According to ML-r2SCAN, Fe1 Ge3 Ho1 (space group Cmmm) has a bulk resistivity at room temperature of 68 μΩ·cm.
According to ML-r2SCAN+rVV10, Hg1 Mg3 Te4 (space group P-43m) has an average lattice thermal conductivity κL at 300 K without isotope scattering (Boltzmann transport equation, r2SCAN) of 2.28 W m⁻¹ K⁻¹.
At the ML-HSE06 level, aluminium titanate (Al2TiO5) (space group Cmcm) shows a high-frequency relative permittivity of 3.68.
According to ML-HSE06, Co1 Hf1 Mn2 Ni8 (space group F-43m) has an estimated Eg of 0.00 eV.
At the ML-r2SCAN with hybrid band edges level, LuO0.91N0.39 on a GaAs substrate (remark: a learned potential made the glass; this method failed a lab check) shows a conduction band discontinuity (Lu1O0.91N0.39 relative to GaAs) of 1.29 eV.
At the ML-r2SCAN level, amorphous Al38Ti36Ni26 oxide (remark: a learned potential made the glass) shows a dielectric constant κ (static) of 16.0.
According to ML-r2SCAN+rVV10, Ba3 Ga2 Sb4 (space group C2/c) (remark: without LO-TO splitting) has a maximum zone-center phonon frequency (no LO-TO splitting) of 201 cm-1.
At the ML-HSE06 level, amorphous 40SiO2-35MgO-25SrO (mol%) (remark: a learned potential made the glass) shows an estimated band gap including tail states of 5.26 eV.
According to ML-r2SCAN with HSE06 band edges, the Pd2Ga/AlP (110) interface (remark: this method failed a lab check) has an n-type Schottky barrier height of 0.87 eV.
According to ML-HSE06, double perovskite MgLa2ZrO6 has a high-frequency relative permittivity of 4.17.
According to ML-r2SCAN+rVV10 and HSE06, As1 Cd1 P1 (space group C2) has a static dielectric constant κ of 15.2.
At the ML-r2SCAN level, Rh6 Ta1 W1 (space group P4/mmm) shows an average linear thermal expansion coefficient at 300 K of 7.2 ppm/°C.